Values estimated by a neural network (not simulated directly):

[ML-DFT-r2SCAN] Cu3TaS4 in P-43m, at 300 K: heat capacity weighted anharmonic linewidth percent of frequency = 2.4
[ML-r2SCAN+rVV10] LiIn5Se8 in F-43m, at 300 K: heat capacity weighted anharmonic linewidth percent of frequency = 3.1
[ML-r2SCAN+U] Ca2NiV2O9 in P-1, calculated at 300 K: heat capacity weighted anharmonic linewidth percent of frequency = 2.9
[ML-DFT-r2SCAN] BaTe7As10 in P1, calculated at 300 K: heat capacity weighted anharmonic linewidth percent of frequency = 2.2
[ML-DFT-r2SCAN] Cu6Fe2PbS8 in P-4m2, calculated at 300 K: heat capacity weighted anharmonic linewidth percent of frequency = 3.8
[ML-DFT-r2SCAN] ZnAg2SbAs12S16 in Pmn2_1, calculated at 300 K: heat capacity weighted anharmonic linewidth percent of frequency = 4.2
[ML-r2SCAN+rVV10] Cs4Sn2Hg2Bi2S11 in R-3, calculated at 300 K: heat capacity weighted anharmonic linewidth percent of frequency = 5.3
[ML-r2SCAN+U] MgU2TeO6 in P21/c, at 300 K: heat capacity weighted anharmonic linewidth percent of frequency = 2.6
[ML-DFT-r2SCAN] Lu3GeSbO4 in C2/m, at 300 K: heat capacity weighted anharmonic linewidth percent of frequency = 3.3
[ML-DFT-r2SCAN] C22H16N2O in P1, at 300 K: heat capacity weighted anharmonic linewidth percent of frequency = 3.8
[ML-DFT-r2SCAN] CuMgAs2O7 in C2/c, calculated at 300 K: heat capacity weighted anharmonic linewidth percent of frequency = 2.3
[ML-DFT-r2SCAN] BiPS4 in C2/c, calculated at 300 K: heat capacity weighted anharmonic linewidth percent of frequency = 5.4
[ML-r2SCAN+U] Sr3CoNb2O9 in Pbam, calculated at 300 K: heat capacity weighted anharmonic linewidth percent of frequency = 4.1
[ML-DFT-r2SCAN] Li2CuP2O7 in C2/c, calculated at 300 K: heat capacity weighted anharmonic linewidth percent of frequency = 3.1
[ML-r2SCAN+rVV10] LaSrP4 in Pm, calculated at 300 K: heat capacity weighted anharmonic linewidth percent of frequency = 1.6
[ML-r2SCAN+U] AlMo2(BO3)3 in P321, calculated at 300 K: heat capacity weighted anharmonic linewidth percent of frequency = 0.7
[ML-DFT-r2SCAN] AgAl3As2Se2 in P-4m2, at 300 K: heat capacity weighted anharmonic linewidth percent of frequency = 2.5
[ML-DFT-r2SCAN] CuCaGa4O8 in Imm2, calculated at 300 K: heat capacity weighted anharmonic linewidth percent of frequency = 3.0
[ML-DFT-r2SCAN] SrCaAg2As2 in P-3m1, calculated at 300 K: heat capacity weighted anharmonic linewidth percent of frequency = 3.5
[ML-DFT-r2SCAN] BaBeTe2 in I-4m2, calculated at 300 K: heat capacity weighted anharmonic linewidth percent of frequency = 2.0
[ML-r2SCAN+rVV10] SrAs in P-62m, calculated at 300 K: heat capacity weighted anharmonic linewidth percent of frequency = 1.3
[ML-r2SCAN+rVV10] Ag3(SiO3)2 in P-1, calculated at 300 K: heat capacity weighted anharmonic linewidth percent of frequency = 4.7
[ML-DFT-r2SCAN] NaTlSe2 in R-3m, calculated at 300 K: heat capacity weighted anharmonic linewidth percent of frequency = 6.9
[ML-DFT-r2SCAN] Ti4Al6Pb2S14O7 in P4_12_12, calculated at 300 K: heat capacity weighted anharmonic linewidth percent of frequency = 2.7
[ML-r2SCAN+rVV10] InGaAsP in R3m, at 300 K: heat capacity weighted anharmonic linewidth percent of frequency = 0.7
[ML-DFT-r2SCAN] MgAlB3P2O12 in P1, calculated at 300 K: heat capacity weighted anharmonic linewidth percent of frequency = 1.5
[ML-DFT-r2SCAN] Mg5Zn3Cd2Se6S4 in P2_1/c, calculated at 300 K: heat capacity weighted anharmonic linewidth percent of frequency = 1.8
[ML-r2SCAN+U] clinopyroxene CaCoGe2O6, calculated at 300 K: heat capacity weighted anharmonic linewidth percent of frequency = 1.9
[ML-DFT-r2SCAN] Gd4MnOS6 in P63mc, at 300 K: heat capacity weighted anharmonic linewidth percent of frequency = 6.2
[ML-DFT-r2SCAN] Zr2N2Se in P63/mmc, at 300 K: heat capacity weighted anharmonic linewidth percent of frequency = 0.8
[ML-r2SCAN+rVV10] La2AgScSe5 in Cmc21, at 300 K: heat capacity weighted anharmonic linewidth percent of frequency = 3.4
[ML-DFT-r2SCAN] Sm3SbO3 in P21, at 300 K: heat capacity weighted anharmonic linewidth percent of frequency = 2.4